Estimates, from a fitted model

compound | ML-estimated bulk modulus K [GPa]
Sn2Co4P3 (tin cobalt phosphide) | 140
Ta2La2As2O13 | 120
TiC2 (titanium carbide) | 210
Pb0.89Ba0.11TiO3 (lead barium titanium oxide) [P4mm, tetragonal] | 78
In2ZnO4 [Fd-3m] | 170
Ce3B (cerium boride) [Cmcm, orthorhombic] | 38
CsB6 (cesium boride) | 130
Os3Si (osmium silicide) | 340
Cr2SO6 | 100
NiH3 | 110
Rb3Sb2Cl9 | 15
Ga5Si3Se11 | 32
Hf2S0.1Se0.9 | 130
GdIO9V2 | 66
Mn0.9Ag0.1F2 (manganese silver fluoride) | 80
Mg0.85Zn0.15SiN2 | 190